Rough figures, taken from calculations and perturbed at random

Task: estimate the approximate HSE06 result for the Sn–S complex ($\mathrm{Sn_{Si}}$–$\mathrm{S_{Si}}$) in Si.
Answer: (0/1+) defect level below the bottom of the conduction band -0.18 eV

Q: What does approximate HSE06 give for the Zr–Si complex ($\mathrm{Zr_{Hf}}$–$\mathrm{Si_{Hf}}$) in ferroelectric orthorhombic HfO$_{2}$?
A: The (2-/1-) defect level above the top of the valence band is 4.99 eV.

Q: What does approximate HSE06 give for Mg on Si's site next to S on C's site in 4H-SiC (P63mc)?
A: The (0/1+) defect level above the top of the valence band is 0.67 eV.